Throughout this document, values are a machine-learned model's estimates of what the named functional would produce, not calculations or measurements. Some random noise has been added.

Next is the Mo interstitial sitting between the ZrSi2 film and the Ge(001) surface (remark: an idealized interface), where estimated r2SCAN puts the segregation energy (energy change on moving the dopant from inside the semiconductor to its most stable interface site) at about -3.13 eV.
Note on a single O interstitial at an interface site in the Yb (fcc)/Si(110) stack (remark: an idealized interface): minimum segregation energy (interface minus semiconductor interior, at the most favourable site) with estimated r2SCAN is about -2.3 eV.
When an extra Co atom between lattice sites at the buried interface of PdGe (MnP type)-covered Si(111) (remark: an idealized interface) is treated with estimated r2SCAN, the interface segregation energy (referenced to the dopant inside the semiconductor, negative if the best interface site attracts it) is about -1.9 eV.
We report the estimated r2SCAN segregation energy (best interface site versus semiconductor bulk, negative values favour pile-up) for As occupying one Si site at the HfGe (FeB type)/Si(001) interface (remark: an idealized interface) as -0.6 eV.
We report the estimated r2SCAN segregation energy (minimum dopant energy over interface sites minus its energy within the semiconductor) for a single Ru interstitial in the interfacial region of La/Si(110) (remark: an idealized interface) as -2.8 eV.
